Estimated by a model fitted to DFT

{"formula": "ferroelectric orthorhombic HfO2", "case": "Cr at an interstitial site neighboring a S atom occupying an O lattice site", "xc": "ML-predicted HSE", "binding energy Eb for S_O× + Cr_i′ -> (S_O-Cr_i)′ (energy cost of separating the pair) [eV]": 0.62}